* Y2Si4Ni5Mo4 [P-4m2], (112) surface plane: ML-RPBE RPBE-calculated hydrogen adsorption energy ΔE_H* -0.87 eV
* Pb4O2SCl2 [C2/m], (201) surface, from the bulk band edges: ML-hybrid DFT (HSE06) ionization energy 5.68 eV
* Sr3ZnSi2S2N8 [Pmn21], (010) surface plane: an ML model of the study of adsorption in HSE06 (starting from r2SCAN+rVV10's structures) E_ads(S) from HSE06 -0.47 eV
* PtSe2(0001)/MnTe(10-10) interface: ML-r2SCAN+rVV10 with HSE06 band edges (remark: this method failed a lab check) Φ_Bn 0.50 eV
* CoSb2Te2O4F12 [F-43m]: ML-r2SCAN+U+rVV10 and HSE06 static dielectric constant 6.7
* Cd2ZnSe3 [Cmc21]: ML-HSE06, on the structure from rev-vdW-DF2 high-frequency dielectric constant (HSE06) 5.97
* Zn2TiO4 [Pnma]: ML-DFT (r2SCAN) average electron effective mass 0.57 mₑ
* MgNi3 [R-3m], (01-15) surface: ML-DFT (r2SCAN) surface energy γ 1.91 J/m²
* KGa2RuO6 [Cmcm], Ru on K's site: ML-r2SCAN+rVV10 with HSE06 band edges (remark: further charges may be stable) (+/0) charge transition level above the VBM 2.05 eV
* LiBS3 [Pnma], Li vacancy migration, ion charge: 3, path: the easiest: ML-HSE06 on a learned potential's paths diffusion energy barrier 0.53 eV
* Pt21Ge2B6 [Fm-3m]: ML-DFT (r2SCAN) mean linear CTE at 300 K 10.1 ppm/K
* Na4In3AsS8 [R-3m], point defect H_i: ML-hybrid DFT (HSE06) (remark: further charges may be stable) (+/0) charge transition level above the VBM 1.83 eV